Machine-learning estimates, not calculations

- diamond cubic Si in Fd-3m, interstitial Fe next to interstitial Fe: ML-predicted HSE pairing energy for (Fe$_{\mathrm{i}}$-Fe$_{\mathrm{i}}$)$^{+1}$ formed from Fe$_{\mathrm{i}}^{0}$ + Fe$_{\mathrm{i}}^{+1}$ (positive = bound) 0.34 eV
- diamond (C), complex of a H interstitial and a Cl interstitial (H$_{\mathrm{i}}$–Cl$_{\mathrm{i}}$): surrogate HSE pairing energy for E$_{F}$ at the CBM (positive = bound) 1.09 eV
- InGaZnO4 in P2/m, As on O's site next to Y on In's site, an ordered alloy: ML-estimated HSE pairing energy for (As$_{\mathrm{O}}$-Y$_{\mathrm{In}}$)$^{-1}$ formed from As$_{\mathrm{O}}^{-1}$ + Y$_{\mathrm{In}}^{0}$ (positive = bound) -0.09 eV
- HfO$_{2}$ in #29, complex of a substitutional Si impurity at the Hf site and a substitutional Re impurity at the Hf site (SiHf–ReHf): ML-estimated HSE pairing energy for (Re$_{\mathrm{Hf}}$-Si$_{\mathrm{Hf}}$)$^{-6}$ formed from Re$_{\mathrm{Hf}}^{-4}$ + Si$_{\mathrm{Hf}}^{-2}$ (positive = bound) -0.74 eV
- quartz (O$_{2}$Si) in #154, complex of a substitutional S impurity at the O site and a substitutional Ca impurity at the Si site (SO–CaSi): estimated HSE pairing energy for (Ca$_{\mathrm{Si}}$-S$_{\mathrm{O}}$)$^{-1}$ formed from Ca$_{\mathrm{Si}}^{-1}$ + S$_{\mathrm{O}}^{0}$ (positive = bound) 2.18 eV
- wurtzite GaN in P63mc, Nb on Ga's site next to Sn on Ga's site: ML-HSE pairing energy for neutral defects (positive = bound) 0.11 eV
- AlN, complex of a substitutional Mn impurity at the Al site and a substitutional Ga impurity at the Al site (MnAl–GaAl): surrogate HSE pairing energy for (Ga$_{\mathrm{Al}}$-Mn$_{\mathrm{Al}}$)$^{-1}$ formed from Ga$_{\mathrm{Al}}^{0}$ + Mn$_{\mathrm{Al}}^{-1}$ (positive = bound) -0.04 eV
- alpha-Al$_{2}$O$_{3}$, complex of a substitutional I impurity at the O site and a substitutional C impurity at the O site (IO–CO): ML-estimated HSE pairing energy for (C$_{\mathrm{O}}$-I$_{\mathrm{O}}$)$^{-1}$ formed from C$_{\mathrm{O}}^{-2}$ + I$_{\mathrm{O}}^{+1}$ (positive = bound) 2.05 eV
- AsGa, complex of a substitutional S impurity at the As site and a substitutional Na impurity at the Ga site (SAs–NaGa): ML-estimated HSE pairing energy for neutral defects (positive = bound) 2.27 eV
- monoclinic ZrO2 in P21/c, As on O's site next to interstitial K: ML-predicted HSE pairing energy for (As$_{\mathrm{O}}$-K$_{\mathrm{i}}$)$^{+8}$ formed from As$_{\mathrm{O}}^{+7}$ + K$_{\mathrm{i}}^{+1}$ (positive = bound) -0.73 eV
- rutile GeO$_{2}$, complex of a substitutional N impurity at the O site and a substitutional Be impurity at the Ge site (NO–BeGe): surrogate HSE pairing energy for (Be$_{\mathrm{Ge}}$-N$_{\mathrm{O}}$)$^{+5}$ formed from Be$_{\mathrm{Ge}}^{+1}$ + N$_{\mathrm{O}}^{+4}$ (positive = bound) 3.94 eV
- bixbyite In$_{2}$O$_{3}$, complex of a substitutional Re impurity at the In site and a substitutional Ga impurity at the O site (ReIn–GaO): ML-HSE pairing energy for (Ga$_{\mathrm{O}}$-Re$_{\mathrm{In}}$)$^{+2}$ formed from Ga$_{\mathrm{O}}^{0}$ + Re$_{\mathrm{In}}^{+2}$ (positive = bound) 2.19 eV
- c-BN, complex of a H interstitial and a substitutional W impurity at the B site (H$_{\mathrm{i}}$–W$_{\mathrm{B}}$): ML-estimated HSE pairing energy for E$_{F}$ at midgap (positive = bound) 1.39 eV
- cubic Y2O3 in Ia-3, Zr on Y's site next to interstitial C: ML-estimated HSE pairing energy for (Zr$_{\mathrm{Y}}$-C$_{\mathrm{i}}$)$^{-1}$ formed from Zr$_{\mathrm{Y}}^{+1}$ + C$_{\mathrm{i}}^{-2}$ (positive = bound) 1.22 eV
- 2H-WS2 in P63/mmc, Se on S's site next to Y on W's site: ML-HSE pairing energy for E$_{F}$ at midgap (positive = bound) -0.03 eV
- CuAu-I ordered InGaAs2 in P-4m2, Ti on In's site next to Y on Ga's site, an ordered alloy: surrogate HSE pairing energy for (Ti$_{\mathrm{In}}$-Y$_{\mathrm{Ga}}$)$^{+1}$ formed from Ti$_{\mathrm{In}}^{+1}$ + Y$_{\mathrm{Ga}}^{0}$ (positive = bound) 0.11 eV
- monoclinic Ga$_{2}$O$_{3}$, complex of a C interstitial and a substitutional B impurity at the Ga site (C$_{\mathrm{i}}$–B$_{\mathrm{Ga}}$): surrogate HSE pairing energy for (B$_{\mathrm{Ga}}$-C$_{\mathrm{i}}$)$^{+2}$ formed from B$_{\mathrm{Ga}}^{0}$ + C$_{\mathrm{i}}^{+2}$ (positive = bound) 1.54 eV
- 4H-CSi in #186, complex of a substitutional Cr impurity at the C site and a substitutional Cl impurity at the C site (CrC–ClC): ML-estimated HSE pairing energy for E$_{F}$ at the CBM (positive = bound) 0.52 eV
- OZn, complex of a Li interstitial and a substitutional Y impurity at the Zn site (Li$_{\mathrm{i}}$–Y$_{\mathrm{Zn}}$): surrogate HSE pairing energy for E$_{F}$ at midgap (positive = bound) -0.39 eV
- sinoite (N$_{2}$OSi$_{2}$), complex of a Na interstitial and a substitutional F impurity at the O site (Na$_{\mathrm{i}}$–F$_{\mathrm{O}}$): surrogate HSE pairing energy for (F$_{\mathrm{O}}$-Na$_{\mathrm{i}}$)$^{-2}$ formed from F$_{\mathrm{O}}^{-1}$ + Na$_{\mathrm{i}}^{-1}$ (positive = bound) 0.01 eV
- 2H-MoS$_{2}$ in #194, complex of the S vacancy and a substitutional B impurity at the Mo site (VS–BMo): ML-predicted HSE pairing energy for (B$_{\mathrm{Mo}}$-V$_{\mathrm{S}}$)$^{-2}$ formed from B$_{\mathrm{Mo}}^{-2}$ + V$_{\mathrm{S}}^{0}$ (positive = bound) 0.97 eV